Machine-learning estimates, not calculations

Formula & Theory & Remark & Ideal work of separation [J/m²] \\
\hline
cubic LaB6 (111) on top of antifluorite Na2O (111) & estimated r2SCAN+rVV10 & this method failed a lab check: work of separation & 0.56 \\
cubic Fe (111) on top of cubic BAs (111)A & estimated r2SCAN+rVV10 & this method failed a lab check: work of separation & 3.81 \\
tetragonal TiAl3 (101) on top of orthorhombic Co2Si (001) & estimated r2SCAN+rVV10 & - & 4.63 \\
orthorhombic SrHfO3 (101) on top of orthorhombic SiSe2 (010) & estimated r2SCAN+rVV10 & - & 0.38 \\
tetragonal CuAu (001) on top of bcc Li (100) & estimated r2SCAN+rVV10 & - & 2.42 \\
L12 ScRh3 (100) on top of rhombohedral RbTbS2 (10-11) & estimated r2SCAN+rVV10 & this method failed a lab check: work of separation & 1.42 \\
pyrite-type CuS2 (100) on top of orthorhombic Ni2Ge (100) & estimated r2SCAN+rVV10 & - & 1.48 \\
tetragonal Sn (110) on top of C40 TaGe2 (10-11) & estimated r2SCAN+rVV10 & - & 1.83 \\